Calculated results with some random noise added

At the approximate hybrid DFT (HSE06) level, the S–S complex (S$_\text{O}$–S$_\text{O}$) in monoclinic hafnium oxide (P2$_1$/c) (remark: a level of S_O–S_O may be missing) shows a binding energy E$_b$ for (S$_\text{O}$–S$_\text{O}$)$^{••}$ from S$_\text{O}^{×}$ + S$_\text{O}^{••}$ (energy released on pairing) of 1.43 eV.
At the approximate hybrid DFT (HSE06) level, the O–Ta complex (O$_\text{i}$–Ta$_\text{Zr}$) in baddeleyite (zirconia) shows a binding energy E$_b$ for neutral pair from neutral constituents (energy released on pairing) of 2.21 eV.